Surrogate-model predictions

zinc-blende ZnTe (110) covered by cubic LaCd (110) by ML-estimated r2SCAN+rVV10 (remark: this method failed a lab check: work of separation) -> work of separation 1.23 J/m^2
P63/mmc Ti(0001) on Pm-3m ThRh3(111) by ML-estimated r2SCAN+rVV10 -> work of separation 4.98 J/m^2
orthorhombic Cu$_{2}$SnTe$_{3}$ (010) covered by Heusler Co$_{2}$MnSn (100) by ML-estimated r2SCAN+rVV10 -> work of separation 2.3 J/m^2
Cmc21 Gd3GaO6(110) on Cmcm YBO3(100) by ML-estimated r2SCAN+rVV10 -> work of separation 1.65 J/m^2